ML-DFT-r2SCAN predicts that orthorhombic Ga3Sn9Rh16 (space group P222) has an opaque-surface solar absorptance α_sol of 43.5 %. ML-DFT-r2SCAN predicts that orthorhombic TiZn6Fe (space group Cmmm) has an opaque-surface solar absorptance α_sol of 41.0 %.